# Predictions of a model fitted to DFT for real and hypothetical materials (not simulated directly)

Calculations on Se on Te's site in CaZnTeSe [R3m] (in the growth that favours it most) with ML-r²SCAN+rVV10 with HSE06 band edges (remark: further charges may be stable) yield a formation energy ΔE_f with the Fermi level at the center of the bandgap of 0.06 eV.

Calculations on tetragonal strontium molybdate (001) on top of cubic zinc ferrite (100) with ML-r²SCAN+rVV10 with HSE06 band edges yield a ΔE_v (film relative to the substrate) of -1.36 eV.

With ML-HSE, we obtain for Be2ZnS3 (010) [Imm2, no. 44] (from the bulk band edges) an E_vac − E_VBM of 6.81 eV.

With ML-HSE06 with spin–orbit coupling, we obtain for an In0.9375Al0.0625As0.875Sb0.125/Hg0.3125Mg0.6875S0.625Te0.375 heterostructure grown on InP(001) (remark: this method failed a lab check) a ΔE_c (second layer relative to the first layer) of 0.47 eV.

With ML-r²SCAN+rVV10 with HSE06 band edges, we obtain for rhombohedral potassium lanthanum sulfide (10-14) with an antiperovskite Ti3InN(100) overlayer (remark: this method failed a lab check) an electron injection barrier of 0.49 eV.

With ML-r²SCAN with HSE06 band edges, we obtain for indium phosphide (110) with a TaV2 overlayer (remark: this method failed a lab check) an electron injection barrier of 0.39 eV.

Calculations on amorphous (Ta2O5)0.37(SiO2)0.575(TiO2)0.055 with an ML model of a learned potential yield a ρ of 4.72 g/cm³.

Calculations on monolayer ZrNCl on TiTe2 with ML-r²SCAN+rVV10 with HSE06 band edges (remark: this method failed a lab check) yield an electron injection barrier of 0.38 eV.

Calculations on La16SiNi24Ge7 (11-20) [P-6m2, no. 187] with ML-r²SCAN yield a S adsorption energy (r2SCAN) of -3.45 eV.

With ML-r²SCAN+rVV10 with HSE06 band edges, we obtain for I-4 ZnIn2Te4(001) on P4mm BaTiO3(100) a ΔE_v (film relative to the substrate) of 2.58 eV.

Calculations on the (001) surface of La3ZrIr4 [I-42m] with ML-r²SCAN+rVV10 yield a work function φ of 2.94 eV.

Calculations on monolayer MoSSe (S side down) on Au(111) with ML-r²SCAN+rVV10 with HSE06 band edges (remark: this method failed a lab check) yield an electron injection barrier of 0.44 eV.

With ML-r²SCAN, we obtain for the (100) surface of CaTm2Se4 [Pnma] a H adsorption energy (r2SCAN) of 1.25 eV.

Calculations on 1L-BiOBr in contact with graphite with ML-r²SCAN+rVV10 with HSE06 band edges (remark: this method failed a lab check) yield an electron injection barrier of -0.17 eV.

With ML-HSE, we obtain for Ca14Cd4Y12O35 [F23, no. 196] an estimated band gap of 0.70 eV.

With ML-r²SCAN, we obtain for diamond(001) with a lanthanum monotelluride overlayer an interfacial energy γ of 4.16 J/m².

Calculations on HfTi5O6 [P-6, no. 174] with ML-HSE yield an estimated band gap of 0.00 eV.

Calculations on Cd4FeB10 [P6/mmm, no. 191] with ML-r²SCAN yield a bulk modulus B of 150 GPa.

With ML-HSE06 with spin–orbit coupling, we obtain for a gallium antimonide/In0.125Ga0.875As0.3125Sb0.6875 heterostructure grown on In0.125Al0.875Sb(001) (remark: this method failed a lab check) a ΔE_c (second layer relative to the first layer) of -0.33 eV.

Calculations on Y2Ga3Si [Pmm2, no. 25] with ML-r²SCAN+rVV10 yield a G of 66 GPa.

Calculations on SrSc2Sn2O [P4/mmm, no. 123] with ML-r²SCAN+rVV10 yield a bulk modulus B of 69 GPa.

With ML-r²SCAN, we obtain for Ca3Tm2AlP3Br2O14 [P-1, no. 2] a clamped-ion dielectric permittivity ε(∞) of 3.17.

With ML-r²SCAN+rVV10, we obtain for a hexagonal Hf3Al3C5(0001)/orthorhombic strontium carbonate (100) junction (remark: this method failed a lab check) an ideal work of separation (W_sep) of 1.08 J/m².

Calculations on LiBaV2Si4O12 [P21/m, no. 11] with ML-r²SCAN+U yield a bulk modulus B of 84 GPa.

With ML-r²SCAN, we obtain for a-GeLaScOxNy (Ge:La:Sc = 64:22:14, O:N = 80:20) (remark: a learned potential made the glass) a ΔE_f of -2.31 eV atom⁻¹.

With ML-r²SCAN, we obtain for MgRhCu2 [P4mm, no. 99] a bulk modulus B of 132 GPa.

With ML-r²SCAN, quasi-harmonic to first order, we obtain for Al3TlGa2O9 [C2/m, no. 12] a r²SCAN orientation-averaged coefficient of linear thermal expansion at room temperature of 4.9 ppm/°C.

With ML-r²SCAN+rVV10, we obtain for a neutral Se vacancy in Ta2NbSe4 [C2/m] (Se-rich) a defect formation enthalpy ΔH_f of 3.75 eV.

With ML-r²SCAN+rVV10, we obtain for PH4Zn4GaZr3F24 [P1] a G of 22.9 GPa.

Calculations on a zinc-blende zinc telluride (110)/tetragonal tin dioxide (100) junction, lattice match 3 with ML-r²SCAN+rVV10 (remark: this method failed a lab check) yield an ideal work of separation (W_sep) of 0.55 J/m².

Calculations on monoclinic HgCdO2(010) on top of rhombohedral Sb2Te2Se(0001) with ML-r²SCAN+rVV10 with HSE06 band edges yield a ΔE_v (film relative to the substrate) of -1.19 eV.

Calculations on a-SiO2/(Yb,Dy)O_x/a-HfO2 (Yb:Dy = 75:25 in the interlayer) with ML-r²SCAN (remark: a learned potential made the glass; this method failed a lab check; the HfO2 is largely crystalline) yield a gate threshold voltage shift of -0.300 V.